Neural-network predictions for materials that may not exist.

We ran ML-r²SCAN on BiRh2Ge2 [P4/nmm, #129] and found that its lowest plasmon is 18 eV.

When ordered Rb0.5Li0.5GeCl3 [C2/c, #15] is calculated with ML-r²SCAN+rVV10, the predicted least direct gap with spin-orbit coupling is 3.7 eV.

When a film of Rh (111) on Zr-terminated CaZrO3 (010) is calculated with ML-r²SCAN+rVV10 (remark: this method failed a lab check), the work of adhesion (at most twice the metal's surface energy) is 1.7 J/m².

We ran ML-r²SCAN+rVV10 shifted to the HSE06 gap on YAlTe3 [Ama2, #40] and found that its direct absorption at 589 nm is 1 per μm.

We ran ML-HSE on CdSnAsP [I212121] and found that its predicted least direct gap with spin-orbit coupling is 0.6 eV.

We ran ML-r²SCAN on GaInPb3 [Ama2, #40] and found that its resistivity times mean free path along best axis is 14 ×10⁻¹⁶ Ω m².

We ran ML-r²SCAN+SOC on RbAsO3 [P212121, #19] and found that its valence spin splitting is 0.9 meV.

We ran ML-r²SCAN+rVV10 on TaB (111) deposited on AgCuS (100) and found that its shortest distance across is 2.0 Å.